crystal, symmetry, system, method, thermal diffusivity of the lattice [mm²/s]
Cu2VCl8, C2/c, at 300 K, ML-r2SCAN+U+rVV10, 0.55
ErCu3Ga4O12, "Im-3, No. 204", at 300 K, ML-r2SCAN+U, 0.96
Cs2K5Pr3Zr2Se12, "R3, No. 146", at 300 K, ML-r2SCAN+rVV10, 0.66
Pr(SO4)Cl, "P2_1/c, No. 14", at 300 K, ML-r2SCAN meta-GGA, 0.55
RbKNaH3, "P2_1/m, No. 11", at 300 K, ML-r2SCAN meta-GGA, 1.20
Hf7Zr(CN2)16, "C2, No. 5", at 300 K, ML-r2SCAN meta-GGA, 1.09
B2Sn2O7, Fd-3m, at 300 K, ML-r2SCAN meta-GGA, 3.66
LiLaO2, "P2_1/c, No. 14", at 300 K, ML-r2SCAN meta-GGA, 1.01
Mg3Sc15Ti12V2O48, "C2, No. 5", at 300 K, ML-r2SCAN+U, 2.87
KLiPb3O6, I4/mmm, at 300 K, ML-r2SCAN meta-GGA, 0.76
La3ScO6, "Ia-3, No. 206", at 300 K, ML-r2SCAN meta-GGA, 1.77
Ba6YRh(BO3)6, R-3, at 300 K, ML-r2SCAN meta-GGA, 1.14
WMoSe2O2, P-3m1, at 300 K, ML-r2SCAN+rVV10, 25.9
Zr4Ni4O7, "R3, No. 146", at 300 K, ML-r2SCAN meta-GGA, 1.75
K3BiO4, "P-1, No. 2", at 300 K, ML-r2SCAN meta-GGA, 0.63
Ag2MgGeSe4, "I-42m, No. 121", at 300 K, ML-r2SCAN meta-GGA, 0.41
Mg3Co3TcO8, "R-3m, No. 166", at 300 K, ML-r2SCAN+U, 3.12
BaAl2S4, "P2_1/c, No. 14", at 300 K, ML-r2SCAN meta-GGA, 0.80
Ac3Ga5O12, "Cm, No. 8", at 300 K, ML-r2SCAN meta-GGA, 1.36
Mg3ZnGa4Se10, "Pmc2_1, No. 26", at 300 K, ML-r2SCAN+rVV10, 3.00
InCuF6, P-1, at 300 K, ML-r2SCAN+U, 1.99
Ca6RhN5, "P6_3/mcm, No. 193", at 300 K, ML-r2SCAN meta-GGA, 1.97
NaBPO4F, "Cc, No. 9", at 300 K, ML-r2SCAN meta-GGA, 1.43
NdAlGaBO6, "R-3, No. 148", at 300 K, ML-r2SCAN+U, 1.77